These calculated values have been blurred a little, so none is exact

approximate DFT-HSE06 predicts that the complex formed by scandium substituting for hafnium and zirconium substituting for hafnium (Sc_Hf–Zr_Hf) in HfO2 (hafnium oxide) (Pca2_1) (remark: the host may rearrange around Sc_Hf(+1)) has a pairing energy for Fermi level at the host's own trapped hole's level (energy cost of separating the pair) of -0.37 eV.
approximate DFT-HSE06 predicts that the complex formed by carbon substituting for oxygen and zirconium substituting for aluminum (C_O–Zr_Al) in alpha-Al2O3 (R-3c) has a transition level ε(+1/0) measured down from the CBM of 5.22 eV.
approximate DFT-HSE06 gives the complex formed by a substitutional bismuth atom and a substitutional tin atom (Bi_Si–Sn_Si) in c-Si a pairing energy for neutral defects (energy cost of separating the pair) of -0.07 eV.
approximate DFT-HSE06 gives C on B's site in BN (F-43m) a transition level ε(+1/-1) measured from the VBM of 5.26 eV.